Estimates, from a fitted model

Columns: ML-estimated direct gap [eV]; ML-estimated T_m [kelvin]
Ca5 S11 Sr6 | 4.82 2400
Sn0.9In0.1S | 1.29 970
SbSe2 | 1.29 830
Ag2 Pd1 S3 | 1.14 930
In2Ag2SeS3 | 1.61 1200
La0.4Bi1.6S3 | 1.31 1200
B0.98Ga0.02N | 6.41 1800
I1 Nd1 S1 | 3.24 1500
Na3GaN2 | 2.33 1100
P-3m1 Na2CuC2 | 2.34 960
ordered AgSe0.8S0.2 | 0.92 870
TmFe0.75Al0.25O3 | 2.57 1900
I1 Zn1 | 3.14 720
Mn2 O8 Zn1 | 2.26 640
K1 S2 Si1 | 3.94 950
Cd2 Se7 Te2 | 1.61 790